Surrogate-model predictions

Task: estimate the estimated r²SCAN+rVV10 result for a hexagonal Mg3BN3 (10-10)/tetragonal TeO2 (110) junction.
Answer: interface separation energy 1.47 J/m^2

Task: estimate the estimated r²SCAN+rVV10 result for an orthorhombic YGe (111)/trirutile ZnSb2O6 (101) junction (remark: this method failed a lab check: work of separation).
Answer: interface separation energy 2.81 J/m^2

Q: What does estimated r²SCAN+rVV10 give for Cmcm Fe3Al2Si4(001) on P21/m MoTe2(001)?
A: The interface separation energy is 1.34 J/m^2.

Task: estimate the estimated r²SCAN+rVV10 result for P63/mcm Ti5Si3(10-11) on Pbcn Mo2C(101).
Answer: interface separation energy 4.57 J/m^2

Q: What does estimated r²SCAN+rVV10 give for a CaCu5-type YCo5 (10-10)/hexagonal Ni3N (10-11) junction?
A: The interface separation energy is 4.09 J/m^2.

Task: estimate the estimated r²SCAN+rVV10 result for a face-centered cubic Ag (100)/rhombohedral NaErS2 (10-14) junction (remark: this method failed a lab check: work of separation).
Answer: interface separation energy 0.86 J/m^2

Task: estimate the estimated r²SCAN+rVV10 result for R-3m SrCeN2(10-14) on Pnma NaMgF3(101).
Answer: interface separation energy 1.89 J/m^2

Task: estimate the estimated r²SCAN+rVV10 result for P6/mmm ZrB2(11-20) on Cmcm ScSi(010).
Answer: interface separation energy 2.95 J/m^2

Q: What does estimated r²SCAN+rVV10 give for P21/m TiS3(001) on R-3m RbLuO2(10-14)?
A: The interface separation energy is 0.5 J/m^2.

Q: What does estimated r²SCAN+rVV10 give for an orthorhombic Nb2C (011)/TaN (10-10) [P-6m2] junction?
A: The interface separation energy is 2.24 J/m^2.

Task: estimate the estimated r²SCAN+rVV10 result for a hexagonal Mo2GaC (0001)/pyrite-type RuTe2 (100) junction (remark: this method failed a lab check: work of separation).
Answer: interface separation energy 2.76 J/m^2

Task: estimate the estimated r²SCAN+rVV10 result for Ti (0001) in contact with rock salt-type TaC (110) (remark: this method has passed no lab check, and failed one on pairs that react).
Answer: work of interfacial separation per unit area 5.8 J/m^2

Task: estimate the estimated r²SCAN+rVV10 result for Pm-3n Mo3Ge(100) on P-4m2 AlInP2(001) [zincblende (100)] (remark: this method failed a lab check: work of separation).
Answer: interface separation energy 2.52 J/m^2

Task: estimate the estimated r²SCAN+rVV10 result for P42/mnm GeO2(110) on R3m RbIO3(11-20).
Answer: interface separation energy 1.3 J/m^2

Q: What does estimated r²SCAN+rVV10 give for a bcc Cr (100)/monoclinic MnPS3 (001) junction (remark: this method failed a lab check: work of separation)?
A: The interface separation energy is 2.33 J/m^2.

Task: estimate the estimated r²SCAN+rVV10 result for a monoclinic Nb2Se (001)/monazite-type LaVO4 (010) junction (remark: this method failed a lab check: work of separation).
Answer: interface separation energy 0.98 J/m^2